{"compound": "NbC(100)/1L-Bi2Te3 contact", "method": "ML-r2SCAN+rVV10", "unrelaxed W_sep [J m-2]": 0.61}
{"compound": "Mg2GeO4", "space_group": "Pnma", "system": "interstitial Ge", "method": "ML-DD-RSH-CAM", "remark": "further charges may be stable", "E(0/+) - E_VBM [eV]": 5.90}
{"compound": "β-Al0.25In0.25Ga1.5O3/β-(In0.125Ga0.875)2O3 heterostructure on β-Al0.5In0.25Ga1.25O3(010)", "method": "an ML model of a dielectric-dependent hybrid+SOC", "remark": "this method failed a lab check", "valence band discontinuity ΔEv (positive if higher in β-Al0.25In0.25Ga1.5O3) [eV]": 0.05}
{"compound": "AlAsSb (62.5% Sb)/Al0.6875Ga0.3125As0.75Sb0.25 heterostructure on GaSb(001)", "method": "ML-HSE06+SOC", "remark": "this method failed a lab check", "conduction band discontinuity ΔEc (positive if higher in Al0.6875Ga0.3125As0.75Sb0.25) [eV]": -0.21}
{"compound": "Os3 Th1", "space_group": "P6_3/mmc", "system": "(10-11)-oriented surface", "method": "ML-r2SCAN", "workfunction [eV]": 3.49}
{"compound": "Ir2 K4 S1 Te2", "space_group": "C2/c", "system": "(100)-oriented surface", "method": "ML-r2SCAN", "ionisation energy [eV]": 2.13}
{"compound": "Li6Gd2UN6", "space_group": "P-31m", "method": "ML-r2SCAN", "incompressibility [GPa]": 113}
{"compound": "Ge2 In1 Nb1 O8", "space_group": "I-4m2", "method": "ML-r2SCAN+U", "mh [m₀]": 2.89}
{"compound": "TlLa7W8O32", "space_group": "Cmmm", "method": "ML-r2SCAN+U+rVV10", "shear elastic modulus [GPa]": 51}
{"compound": "GaAsP (43.75% P)/SiGe (50% Ge) heterostructure on Ge(110)", "method": "ML-HSE06+SOC", "remark": "this method failed a lab check", "valence band discontinuity ΔEv (positive if higher in GaAs0.5625P0.4375) [eV]": -0.37}
{"compound": "Co3 Hf8 Pd1", "space_group": "C222", "method": "ML-r2SCAN", "shear elastic modulus [GPa]": 26.7}
{"compound": "tetragonal Ta3B2(100) deposited on emplectite BiCuS2(001)", "method": "ML-r2SCAN+rVV10 with HSE06 band edges", "remark": "this method failed a lab check", "n-type SBH [eV]": 0.21}